| compound | space group | theory | result |
|---|---|---|---|
| Ta2Rh2InGe | I-42d, tetragonal | ML-DFT-r2SCAN | vibrational free energy (1000 K) -404 meV/atom |
| Bi12VO33 | C2, monoclinic | ML-DFT-r2SCAN | size of the spin polarisation at Fermi level 37 % |